Machine-learning estimates, not calculations

monoclinic ZrO2 (P21/c), F substituting for O in the first coordination shell of one In atom in place of a host Zr atom by surrogate HSE06 -> pair binding energy for a Fermi level at the host's own trapped hole's level -0.01 eV
4H-SiC, Sc occupying one Si site paired with an interstitial H atom at nearest-neighbour distance by ML-predicted HSE06 -> fixed-charge binding energy (q = 0) 1.69 eV
HfO2 (Pca21), Co interstitial adjacent to the Al-on-Hf substitution by ML-predicted HSE06 -> complex binding energy with E_F at the host's own trapped hole's level 0.86 eV
beta-Ga2O3 (C2/m), Ge on Ga's site next to interstitial vanadium (V, which isn't a vacancy) by ML-predicted DFT-HSE06 -> binding energy E_b (energy released on pairing) for neutral pair from neutral constituents 0.07 eV
wurtzite GaN, complex of a C_N substitution and a Nb_Ga substitution by ML-predicted HSE06 -> binding energy evaluated at the conduction band's bottom 0.3 eV